Estimates, from a fitted model

For each compound: ML-estimated volume resistivity [μΩ cm]; ML-estimated heat conductivity [W/(m K)]; ML-estimated rigidity [GPa]
CeS₀.₂Rh₀.₈Sb (space group Pnma, orthorhombic): 225, 1.5, 43.9
Ta₀.₁Mo₀.₉: 7.4, 110, 129
YInPd₄: 44.2, 18, 45.2
La₁₁Pd₄Al₉: 120, 3.6, 26.9
Ti₃P: 172, 5.0, 74
Y₀.₀₈Yb₀.₉₂ (space group Fm-3m, cubic): 41.1, 1.3, 10.9
Pd₂Si₃: 25.5, 35, 51
ordered Hf₀.₅Ti₀.₅Ta₀.₅Nb₀.₅Ge₂: 84, 11, 83
Zr₃Ge₂: 79, 15, 82
Ni₅B₂Pb: 40.7, 21, 66
DyNbNi₂B₂: 46.1, 21, 97
EuPt2Sb2: 64, 13, 26.7
AuLa₄PdZn: 133, 2.5, 15.6
TiHf0.98Nd0.02InC: 25.7, 34, 95
CaCo₃S₂ (space group P6/mmm, hexagonal): 123, 4.2, 52
Pd₀.₇₇Pb₂.₂₃: 48.3, 16, 15.8